Machine-learning estimates, not calculations

With ML-r2SCAN+rVV10, we obtain for indium tantalate (110) [P2/c] covered by Hf₅Te₄(100) [I4/m] (remark: this method failed a lab check: work of separation) a work of separation of 1.73 J/m².
With ML-r2SCAN+rVV10, we obtain for lithium peroxide (101̄0) [P6₃/mmc] covered by cobalt disilicide (111) [Fm3̄m] (remark: this method failed a lab check: work of separation) a work of separation of 0.69 J/m².